Properties predicted by machine learning for known or invented materials (not calculations)

Formula; Symmetry; Method; Remark; Result
K0.5Na0.5NbO3–SrSnO3 heterointerface, coherently strained to (001)-oriented AgSbO3; -; an ML model of a dielectric-dependent hybrid with spin–orbit coupling; this method failed a lab check; valence band lineup (K0.5Na0.5NbO3 measured from SrSnO3) 0.7 eV
Bi12SiO20; I23; ML-r2SCAN meta-GGA; -; mean linear CTE at 300 K 16 ppm/K
cubic SrCuAl (210); P213; ML-RPBE; -; H adsorption energy (RPBE) -0.5 eV
tetragonal Zr6Al2ZnCu20Pd3; P4/mmm; ML-HSE06 hybrid DFT; -; estimated band gap 0.0 eV
cubic Sr2YSbO6; Fm-3m; ML-r2SCAN meta-GGA; -; effective hole mass 2.1 mₑ
monoclinic Ba4SnGe3Se8; P21/c; ML-r2SCAN+rVV10; -; electron band mass 0.7 mₑ
rhombohedral GaNb4W3; R-3m; ML-r2SCAN meta-GGA; -; compression modulus 221 GPa
tetragonal Mn4Fe8AlB4 (112); P-4m2; ML-r2SCAN meta-GGA; -; surface energy 2.4 J/m2